Approximate values: calculated results with some random noise added.

What does approximate HSE06 give for the binding energy (neutral defects, positive if bound) of the Zr–O complex (Zr(Si)–O(i)) in quartz (silica) (#154)? about 0.52 eV.
This section concerns C on N's site next to F on N's site in wurtzite GaN (P63mc), whose binding energy (neutral defects, positive if bound) in approximate HSE06 is about 2.44 eV.
For the O–vacancy complex (O(As)–Va(As)) in zincblende aluminum arsenide (#216) (remark: the host may rearrange around O_As–v_As(0); O_As–v_As can rearrange into a lower defect), the approximate HSE06 binding energy (neutral defects, positive if bound) is about 1.6 eV.
Entry for F on O's site next to a vacancy of Al in α-Al2O3 (R-3c) (remark: v_Al can rearrange into a lower defect): approximate HSE06 binding energy (neutral defects, positive if bound) = about 8.10 eV.
Property: binding energy (neutral defects, positive if bound); system: the Pt–H complex (Pt(Si)–H(i)) in diamond cubic silicon (#227); approximate HSE06 value: about 1.60 eV.
Q: What is the approximate HSE06 binding energy (neutral defects, positive if bound) for the O–O complex (O(S)–O(S)) in 2H-tungsten disulfide? A: 0.64 eV.
For the binding energy (neutral defects, positive if bound) of As on C's site next to As on C's site in C (Fd-3m) (remark: As_C–As_C(0) has rearranged away from the named sites; the host may rearrange around As_C–As_C(0); As_C–As_C(0) may not be converged), approximate HSE06 yields about 1.20 eV.
If approximate HSE06 is used for the S–Ta complex (S(O)–Ta(Hf)) in monoclinic hafnium oxide (remark: a level of S_O–Ta_Hf may be missing), the resulting binding energy (neutral defects, positive if bound) is about 0.47 eV.
If you need the binding energy (neutral defects, positive if bound) for the W–Zr complex (W(Hf)–Zr(Hf)) in monoclinic hafnium oxide (#14), approximate HSE06 gives about 0.72 eV.
The approximate HSE06 data give the binding energy (neutral defects, positive if bound) for the Li–vacancy complex (Li(Zn)–Va(Zn)) in sphalerite zinc selenide (remark: Li_Zn–v_Zn can rearrange into a lower defect) as about 0.78 eV.
Approximate HSE06 puts the binding energy (neutral defects, positive if bound) for the Ti–O complex (Ti(Ga)–O(i)) in monoclinic gallium oxide at 0.4 eV.
At the approximate HSE06 level, the binding energy (neutral defects, positive if bound) for the F–Mg complex (F(O)–Mg(Si)) in alpha-quartz silica (remark: the host may rearrange around F_O(0); the host may rearrange around Mg_Si(0)) is about 5.8 eV.
Checked the approximate HSE06 binding energy (neutral defects, positive if bound) for the B–C complex (B(N)–C(N)) in hexagonal boron nitride and got about 0.53 eV.
Here the binding energy (neutral defects, positive if bound) for the Sn–O complex (Sn(Si)–O(i)) in silicon-I is given by approximate HSE06 as about -0.2 eV.
Approximate HSE06 binding energy (neutral defects, positive if bound) for the Ge–Mg complex (Ge(C)–Mg(C)) in carbon (#227): about 2.41 eV.
Modelling the Zr–O complex (Zr(Hf)–O(i)) in o-hafnium oxide (#29) with approximate HSE06, one finds that the binding energy (neutral defects, positive if bound) is 0.0 eV.
